Crystal, Functional, Remark, Valence offset (film less substrate) [eV]
Ca₂V₂O₇(001)/monoclinic HfO₂(111) stack, ML-r²SCAN+rVV10 with HSE06 band edges, -, -0.7
RuP₂(101)/Nd₂O₂Se(0001) stack, ML-r²SCAN+rVV10 with HSE06 band edges, 4f levels left out, 0.9
Ca₂GeO₄(101)/Ba₂ZnN₂(110) stack, ML-r²SCAN+rVV10 with HSE06 band edges, -, -3.2
Pca21 ZrO2(100) on Ia-3 La2O3(110), ML-r²SCAN+rVV10 with HSE06 band edges, -, -0.8
I4/mmm La2O2Te(103) on Ia-3 La2O3(110), ML-r²SCAN+rVV10 with HSE06 band edges, -, 2.3
BP(110)/LaSb₅O₁₂(101̄4) stack, ML-r²SCAN+rVV10 with HSE06 band edges, -, 2.5
"LaOCl(001)/GeF₂(011) stack, lattice match 2", ML-r²SCAN+rVV10 with HSE06 band edges, -, -0.5
SnSe₂(0001)/trigonal La₂O₃(0001) stack, ML-r²SCAN+rVV10 with HSE06 band edges, -, 0.0
LiBr(110)/Rb₂Te(110) stack, ML-r²SCAN+rVV10 with HSE06 band edges, -, -2.3
TiNiSn(110)/monoclinic Ga₂O₃(100) stack, ML-r²SCAN+rVV10 with HSE06 band edges, -, 3.4
MnTe(101̄2)/KrF₂(112) stack, ML-r²SCAN+rVV10 with HSE06 band edges, -, 2.9
"NaBr(100)/Pb₂ZrTiO₆(110) [perovskite (100)] stack, lattice match 2", ML-r²SCAN+rVV10 with HSE06 band edges, -, -0.3
NaYS₂(101̄4)/ScF₃(100) stack, ML-r²SCAN+rVV10 with HSE06 band edges, -, 4.8
AlP(110)/BiOF(001) stack, ML-r²SCAN+rVV10 with HSE06 band edges, -, 3.0
orthorhombic perovskite BaTiO₃(010)/Li₃Sb(110) stack, ML-r²SCAN+rVV10 with HSE06 band edges, -, -3.6
SrF₂(110)/InN(0001)A stack, ML-r²SCAN+rVV10 with HSE06 band edges, -, -4.4
rhombohedral LaAlO₃(0001)/Mg₃Nb₆O₁₁(101̄0) stack, ML-r²SCAN+rVV10 with HSE06 band edges, -, -3.8
CaF₂(110)/TiNiSn(110) stack, ML-r²SCAN+rVV10 with HSE06 band edges, -, -6.3
Pm-3m RbCaF3(100) on C2/c Ba2ZnO3(001), ML-r²SCAN+rVV10 with HSE06 band edges, -, -3.5
RbI(100)/AgInTe₂(001) stack, ML-r²SCAN+rVV10 with HSE06 band edges, -, -0.8
WO₃(001)/SrHCl(001) stack, ML-r²SCAN+rVV10 with HSE06 band edges, -, -1.7
PdP₂O₆(010)/SrCN₂(011̄2) stack, ML-r²SCAN+rVV10 with HSE06 band edges, -, -2.0
R-3m RbHoSe2(0001) on Pnma Sr3SiO(010), ML-r²SCAN+rVV10 with HSE06 band edges, 4f levels left out, -1.5
CuGaS₂(110)/WS₂(0001) stack, ML-r²SCAN+rVV10 with HSE06 band edges, -, -0.6
Ca₄Bi₂O(001)/MgO(100) stack, ML-r²SCAN+rVV10 with HSE06 band edges, -, 3.7
Ag₂BaS₂(0001)/Ca₄As₂O(001) stack, ML-r²SCAN+rVV10 with HSE06 band edges, -, -1.1
Sr₄As₂O(001)/La₃TaO₇(110) stack, ML-r²SCAN+rVV10 with HSE06 band edges, -, 2.8
"Sb₂Se₃(100)/Li₂CN₂(213) stack, lattice match 2", ML-r²SCAN+rVV10 with HSE06 band edges, -, 0.3
AgBr(110)/BaSnO₃(110) stack, ML-r²SCAN+rVV10 with HSE06 band edges, -, 1.3
KBr(100)/cubic ZnS(110) stack, ML-r²SCAN+rVV10 with HSE06 band edges, -, -0.9
I-42d CdSnP2(110) on P63mc BeO(10-10), ML-r²SCAN+rVV10 with HSE06 band edges, -, 3.4
BaF₂(110)/AlAs(110) stack, ML-r²SCAN+rVV10 with HSE06 band edges, -, -5.5